Estimated by a model fitted to DFT

C2/m CuAl(10-1) on I4/m Zr5Te4(110) by ML-predicted r²SCAN+rVV10 → work of separation 1.3 J/m^2